amorphous germanium-silicon-tellurium (42 at.% Ge, 15 at.% Si and 43 at.% Te)
functional: ML-r2SCAN+rVV10
remark: a learned potential made the glass
mass density ρm: 5.0 g/cm^3

amorphous titanium-aluminum-tungsten-silicon (50 at.% Ti, 32 at.% Al, 8 at.% W and 10 at.% Si)
functional: ML-r²SCAN
remark: a learned potential made the glass
mass density ρm: 5.1 g/cm^3

amorphous cobalt-zirconium-germanium-boron (57 at.% Co, 16 at.% Zr, 4 at.% Ge and 23 at.% B)
functional: ML-r²SCAN
remark: a learned potential made the glass
mass density ρm: 7.8 g/cm^3

amorphous As15Se55La30
functional: ML-r2SCAN+rVV10
remark: a learned potential made the glass
mass density ρm: 5.6 g/cm^3

amorphous aluminum-selenium (17 at.% Al and 83 at.% Se)
functional: ML-r2SCAN+rVV10
remark: a learned potential made the glass
mass density ρm: 4.0 g/cm^3

amorphous Y53Ga25Hf22 oxide
functional: ML-r2SCAN+rVV10
remark: a learned potential made the glass
mass density ρm: 6.2 g/cm^3

amorphous In64Ta27Sr9 oxide
functional: ML-r2SCAN+rVV10
remark: a learned potential made the glass
mass density ρm: 7.1 g/cm^3

amorphous Al23.4Si15.9B2.5O33.8N24.5
functional: ML-r2SCAN+rVV10
remark: a learned potential made the glass
mass density ρm: 2.9 g/cm^3

amorphous Al68Hf16Zr16 oxide
functional: ML-r2SCAN+rVV10
remark: a learned potential made the glass
mass density ρm: 4.9 g/cm^3

amorphous Sr16.7Hf16.7Si3.5Zr1.9O61.1
functional: ML-r2SCAN+rVV10
remark: a learned potential made the glass
mass density ρm: 6.3 g/cm^3

amorphous B31.2Sr5.5Mg5.5O57.8
functional: ML-r2SCAN+rVV10
remark: a learned potential made the glass
mass density ρm: 2.6 g/cm^3

amorphous Sn64Mg21Ga15 oxide
functional: ML-r2SCAN+rVV10
remark: a learned potential made the glass
mass density ρm: 5.9 g/cm^3

amorphous Si21.6In9.1Sn4.2O65.2
functional: ML-r2SCAN+rVV10
remark: a learned potential made the glass
mass density ρm: 3.8 g/cm^3

amorphous molybdenum-titanium-niobium-germanium (52 at.% Mo, 18 at.% Ti, 12 at.% Nb and 18 at.% Ge)
functional: ML-r²SCAN
remark: a learned potential made the glass
mass density ρm: 8.3 g/cm^3

amorphous tungsten-yttrium-tin-phosphorus (43 at.% W, 24 at.% Y, 9 at.% Sn and 24 at.% P)
functional: ML-r²SCAN
remark: a learned potential made the glass
mass density ρm: 10.0 g/cm^3

amorphous Mo58Zr24Y18 oxide
functional: ML-r2SCAN+rVV10
remark: a learned potential made the glass
mass density ρm: 5.1 g/cm^3

amorphous IGZO (Zn:Ga:In = 77:14:9)
functional: ML-r2SCAN+rVV10
remark: a learned potential made the glass
mass density ρm: 5.6 g/cm^3

amorphous Hf75K14Al11 oxide
functional: ML-r2SCAN+rVV10
remark: a learned potential made the glass
mass density ρm: 8.1 g/cm^3

amorphous In90Ge7Pt3 oxide
functional: ML-r2SCAN+rVV10
remark: a learned potential made the glass
mass density ρm: 6.8 g/cm^3

amorphous Zn17Si14.6Ga8.9O59.5
functional: ML-r2SCAN+rVV10
remark: a learned potential made the glass
mass density ρm: 4.0 g/cm^3

amorphous Zn40Y39Hf21 oxide
functional: ML-r2SCAN+rVV10
remark: a learned potential made the glass
mass density ρm: 6.4 g/cm^3

amorphous Zr54Si41La5 oxynitride with 12% N
functional: ML-r2SCAN+rVV10
remark: a learned potential made the glass
mass density ρm: 4.3 g/cm^3

amorphous Zn33.3Ga7.3Ge5O54.3
functional: ML-r2SCAN+rVV10
remark: a learned potential made the glass
mass density ρm: 5.3 g/cm^3

amorphous Al25.2Mg9.4La8.1O53.3N4
functional: ML-r2SCAN+rVV10
remark: a learned potential made the glass
mass density ρm: 3.9 g/cm^3

amorphous tungsten-tellurium-sulfur (48 at.% W, 26 at.% Te and 26 at.% S)
functional: ML-r2SCAN+rVV10
remark: a learned potential made the glass
mass density ρm: 10.1 g/cm^3

amorphous Zr45Y35Hf20 oxynitride with 11% N
functional: ML-r2SCAN+rVV10
remark: a learned potential made the glass
mass density ρm: 6.2 g/cm^3

amorphous Ge21.4Ba10.7Hf4.8O63.1
functional: ML-r2SCAN+rVV10
remark: a learned potential made the glass
mass density ρm: 5.2 g/cm^3

amorphous B17.1Nb14.4Y2.7O65.8
functional: ML-r2SCAN+rVV10
remark: a learned potential made the glass
mass density ρm: 3.5 g/cm^3

amorphous Si35.1Ca8.8O10.1N46
functional: ML-r2SCAN+rVV10
remark: a learned potential made the glass
mass density ρm: 2.9 g/cm^3

amorphous Ta41Ge40Pb11La8 oxide
functional: ML-r2SCAN+rVV10
remark: a learned potential made the glass
mass density ρm: 6.3 g/cm^3

amorphous germanium-selenium-sulfur (35 at.% Ge, 50 at.% Se and 15 at.% S)
functional: ML-r2SCAN+rVV10
remark: a learned potential made the glass
mass density ρm: 3.9 g/cm^3

amorphous Zr29.4La4.8O65.9
functional: ML-r2SCAN+rVV10
remark: a learned potential made the glass
mass density ρm: 5.6 g/cm^3